Machine-learning estimates, not calculations

Calculations on a defect pair of Sn replacing B and an interstitial vanadium atom in c-boron nitride with ML-estimated HSE06 hybrid DFT yield a pair binding energy (Sn_{B}^{+1} + vanadium_{i}^{+3} ⇌ (Sn_{B}–vanadium_{i})^{+4}, isolated defects minus complex) of -1.77 eV. Calculations on the As-Li pair (As_{O}–Li_{i}) in rutile (titanium(IV) oxide) with estimated HSE06 hybrid DFT yield a pair binding energy (As_{O}^{+5} + Li_{i}^{+1} ⇌ (As_{O}–Li_{i})^{+6}, isolated defects minus complex) of 0.1 eV.